# Output of a DFT surrogate

an ML model of a dielectric-dependent hybrid + spin-orbit coupling run on Ba₀.₅Pb₀.₅SnO₃/SrHf₀.₂₅Ti₀.₇₅O₃ heterojunction grown on KTaO₃(001) (remark: this method failed a lab check) finished: hole barrier from Ba₀.₅Pb₀.₅SnO₃ into SrHf₀.₂₅Ti₀.₇₅O₃ = 0.1 eV
an ML model of a dielectric-dependent hybrid + spin-orbit coupling run on β-(Al₀.₃₇₅Ga₀.₆₂₅)₂O₃/β-AlGaO₃ heterojunction grown on β-Al₀.₇₅In₀.₂₅GaO₃(010) (remark: this method failed a lab check) finished: hole barrier from β-Al₀.₇₅Ga₁.₂₅O₃ into β-AlGaO₃ = 0.0 eV
an ML model of a dielectric-dependent hybrid + spin-orbit coupling run on SrTiO₃/CaSnO₃ heterojunction grown on YInO₃(001) (remark: this method failed a lab check) finished: hole barrier from SrTiO₃ into CaSnO₃ = 1.1 eV
an ML model of a dielectric-dependent hybrid + spin-orbit coupling run on LaInO₃/BaSnO₃ heterojunction grown on BaHf₀.₂₅Ti₀.₇₅O₃(001) (remark: this method failed a lab check) finished: hole barrier from LaInO₃ into BaSnO₃ = 0.7 eV
an ML model of a dielectric-dependent hybrid + spin-orbit coupling run on SrSnO₃/AgSbO₃ heterojunction grown on PbSnO₃(001) (remark: this method failed a lab check) finished: hole barrier from SrSnO₃ into AgSbO₃ = -1.2 eV
an ML model of a dielectric-dependent hybrid + spin-orbit coupling run on Sr0.5Ca0.5HfO3/BaSnO3 on BiAl0.75Lu0.25O3(001) (remark: this method failed a lab check) finished: hole barrier from Sr₀.₅Ca₀.₅HfO₃ into BaSnO₃ = 0.4 eV
an ML model of a dielectric-dependent hybrid + spin-orbit coupling run on BiGaO₃/PbHf₀.₅Ge₀.₅O₃ heterojunction grown on BiScO₃(001) (remark: this method failed a lab check) finished: hole barrier from BiGaO₃ into PbHf₀.₅Ge₀.₅O₃ = 0.1 eV
an ML model of a dielectric-dependent hybrid + spin-orbit coupling run on KNbO3/La0.5Bi0.5LuO3 on YLuO3(001) (remark: this method failed a lab check) finished: hole barrier from KNbO₃ into La₀.₅Bi₀.₅LuO₃ = -0.8 eV
an ML model of a dielectric-dependent hybrid + spin-orbit coupling run on β-Ga₂O₃/β-AlGaO₃ heterojunction grown on β-Al₁.₂₅Ga₀.₇₅O₃(010) (remark: this method failed a lab check) finished: hole barrier from β-Ga₂O₃ into β-AlGaO₃ = 0.0 eV
an ML model of a dielectric-dependent hybrid + spin-orbit coupling run on YSc0.75In0.25O3/SrHfO3 on BaSn0.5Ge0.5O3(001) (remark: this method failed a lab check) finished: hole barrier from YSc₀.₇₅In₀.₂₅O₃ into SrHfO₃ = 0.5 eV
an ML model of a dielectric-dependent hybrid + spin-orbit coupling run on PbZr₀.₂₅Ge₀.₇₅O₃/KNb₀.₇₅Sb₀.₂₅O₃ heterojunction grown on SrTiO₃(001) (remark: this method failed a lab check) finished: hole barrier from PbZr₀.₂₅Ge₀.₇₅O₃ into KNb₀.₇₅Sb₀.₂₅O₃ = 1.0 eV
an ML model of a dielectric-dependent hybrid + spin-orbit coupling run on PbTiO₃/Ba₀.₅Pb₀.₅Hf₀.₂₅Ti₀.₇₅O₃ heterojunction grown on LaScO₃(001) (remark: this method failed a lab check) finished: hole barrier from PbTiO₃ into Ba₀.₅Pb₀.₅Hf₀.₂₅Ti₀.₇₅O₃ = 0.5 eV
an ML model of a dielectric-dependent hybrid + spin-orbit coupling run on PbHf₀.₇₅Sn₀.₂₅O₃/La₀.₅Y₀.₅ScO₃ heterojunction grown on Ba₀.₅Pb₀.₅Zr₀.₅Ge₀.₅O₃(001) (remark: this method failed a lab check) finished: hole barrier from PbHf₀.₇₅Sn₀.₂₅O₃ into La₀.₅Y₀.₅ScO₃ = 0.6 eV
an ML model of a dielectric-dependent hybrid + spin-orbit coupling run on β-AlIn0.25Ga0.75O3/β-Al0.5In0.25Ga1.25O3 on β-Al0.75In0.5Ga0.75O3(−201) (remark: this method failed a lab check) finished: hole barrier from β-AlIn₀.₂₅Ga₀.₇₅O₃ into β-Al₀.₅In₀.₂₅Ga₁.₂₅O₃ = -0.2 eV
an ML model of a dielectric-dependent hybrid + spin-orbit coupling run on β-Al₀.₂₅In₀.₅Ga₁.₂₅O₃/β-Al₁.₂₅In₀.₂₅Ga₀.₅O₃ heterojunction grown on β-Ga₂O₃(−201) (remark: this method failed a lab check) finished: hole barrier from β-Al₀.₂₅In₀.₅Ga₁.₂₅O₃ into β-Al₁.₂₅In₀.₂₅Ga₀.₅O₃ = 0.5 eV
an ML model of a dielectric-dependent hybrid + spin-orbit coupling run on NaTa₀.₂₅Nb₀.₇₅O₃/NaTa₀.₅Sb₀.₅O₃ heterojunction grown on SrTiO₃(001) (remark: this method failed a lab check) finished: hole barrier from NaTa₀.₂₅Nb₀.₇₅O₃ into NaTa₀.₅Sb₀.₅O₃ = 0.5 eV
an ML model of a dielectric-dependent hybrid + spin-orbit coupling run on β-Al₀.₇₅In₀.₅Ga₀.₇₅O₃/β-Al₁.₂₅In₀.₂₅Ga₀.₅O₃ heterojunction grown on β-In₀.₅Ga₁.₅O₃(001) (remark: this method failed a lab check) finished: hole barrier from β-Al₀.₇₅In₀.₅Ga₀.₇₅O₃ into β-Al₁.₂₅In₀.₂₅Ga₀.₅O₃ = 0.2 eV
an ML model of a dielectric-dependent hybrid + spin-orbit coupling run on PbZr₀.₂₅Sn₀.₇₅O₃/SrHf₀.₇₅Sn₀.₂₅O₃ heterojunction grown on BaHf₀.₇₅Ti₀.₂₅O₃(001) (remark: this method failed a lab check) finished: hole barrier from PbZr₀.₂₅Sn₀.₇₅O₃ into SrHf₀.₇₅Sn₀.₂₅O₃ = 1.0 eV
an ML model of a dielectric-dependent hybrid + spin-orbit coupling run on β-(Al₀.₇₅In₀.₂₅)₂O₃/β-Al₀.₅In₀.₂₅Ga₁.₂₅O₃ heterojunction grown on β-Al₀.₇₅Ga₁.₂₅O₃(001) (remark: this method failed a lab check) finished: hole barrier from β-Al₁.₅In₀.₅O₃ into β-Al₀.₅In₀.₂₅Ga₁.₂₅O₃ = -0.3 eV
an ML model of a dielectric-dependent hybrid + spin-orbit coupling run on SrSnO₃/Sr₀.₅Pb₀.₅TiO₃ heterojunction grown on SrTiO₃(001) (remark: this method failed a lab check) finished: hole barrier from SrSnO₃ into Sr₀.₅Pb₀.₅TiO₃ = -1.8 eV
an ML model of a dielectric-dependent hybrid + spin-orbit coupling run on BiAl₀.₇₅Y₀.₂₅O₃/Ba₀.₅Sr₀.₅GeO₃ heterojunction grown on SrTiO₃(001) (remark: this method failed a lab check) finished: hole barrier from BiAl₀.₇₅Y₀.₂₅O₃ into Ba₀.₅Sr₀.₅GeO₃ = 0.5 eV
an ML model of a dielectric-dependent hybrid + spin-orbit coupling run on Sr₀.₅Pb₀.₅TiO₃/AgSbO₃ heterojunction grown on LaScO₃(001) (remark: this method failed a lab check) finished: hole barrier from Sr₀.₅Pb₀.₅TiO₃ into AgSbO₃ = 0.3 eV
an ML model of a dielectric-dependent hybrid + spin-orbit coupling run on LaScO₃/La₀.₅Y₀.₅Sc₀.₇₅In₀.₂₅O₃ heterojunction grown on KTaO₃(001) (remark: this method failed a lab check) finished: hole barrier from LaScO₃ into La₀.₅Y₀.₅Sc₀.₇₅In₀.₂₅O₃ = 0.0 eV
an ML model of a dielectric-dependent hybrid + spin-orbit coupling run on β-(In₀.₂₅Ga₀.₇₅)₂O₃/β-Al₀.₂₅In₀.₅Ga₁.₂₅O₃ heterojunction grown on β-Ga₂O₃(−201) (remark: this method failed a lab check) finished: hole barrier from β-In₀.₅Ga₁.₅O₃ into β-Al₀.₂₅In₀.₅Ga₁.₂₅O₃ = -0.1 eV
an ML model of a dielectric-dependent hybrid + spin-orbit coupling run on β-Al₀.₅In₀.₂₅Ga₁.₂₅O₃/β-AlIn₀.₂₅Ga₀.₇₅O₃ heterojunction grown on β-Al₀.₇₅In₀.₅Ga₀.₇₅O₃(−201) (remark: this method failed a lab check) finished: hole barrier from β-Al₀.₅In₀.₂₅Ga₁.₂₅O₃ into β-AlIn₀.₂₅Ga₀.₇₅O₃ = 0.2 eV
an ML model of a dielectric-dependent hybrid + spin-orbit coupling run on YInO₃/SrZrO₃ heterojunction grown on KTaO₃(001) (remark: this method failed a lab check) finished: hole barrier from YInO₃ into SrZrO₃ = 0.7 eV
an ML model of a dielectric-dependent hybrid + spin-orbit coupling run on SrTiO₃/NaTaO₃ heterojunction grown on KTa₀.₅Sb₀.₅O₃(001) (remark: this method failed a lab check) finished: hole barrier from SrTiO₃ into NaTaO₃ = 0.4 eV
an ML model of a dielectric-dependent hybrid + spin-orbit coupling run on β-Al₀.₇₅In₀.₅Ga₀.₇₅O₃/β-AlGaO₃ heterojunction grown on β-Al₁.₂₅Ga₀.₇₅O₃(001) (remark: this method failed a lab check) finished: hole barrier from β-Al₀.₇₅In₀.₅Ga₀.₇₅O₃ into β-AlGaO₃ = 0.4 eV
an ML model of a dielectric-dependent hybrid + spin-orbit coupling run on SrHf0.75Ti0.25O3/LaScO3 on Ba0.5Sr0.5Zr0.75Sn0.25O3(001) (remark: this method failed a lab check) finished: hole barrier from SrHf₀.₇₅Ti₀.₂₅O₃ into LaScO₃ = -0.2 eV
an ML model of a dielectric-dependent hybrid + spin-orbit coupling run on β-Al₀.₇₅In₀.₂₅GaO₃/β-AlGaO₃ heterojunction grown on β-Al₀.₅In₀.₅GaO₃(−201) (remark: this method failed a lab check) finished: hole barrier from β-Al₀.₇₅In₀.₂₅GaO₃ into β-AlGaO₃ = 0.2 eV
an ML model of a dielectric-dependent hybrid + spin-orbit coupling run on β-Al₀.₂₅In₀.₅Ga₁.₂₅O₃/β-Ga₂O₃ heterojunction grown on β-Al₀.₇₅Ga₁.₂₅O₃(001) (remark: this method failed a lab check) finished: hole barrier from β-Al₀.₂₅In₀.₅Ga₁.₂₅O₃ into β-Ga₂O₃ = 0.3 eV
an ML model of a dielectric-dependent hybrid + spin-orbit coupling run on SrHf₀.₅Ge₀.₅O₃/PbSnO₃ heterojunction grown on PbHfO₃(001) (remark: this method failed a lab check) finished: hole barrier from SrHf₀.₅Ge₀.₅O₃ into PbSnO₃ = -0.9 eV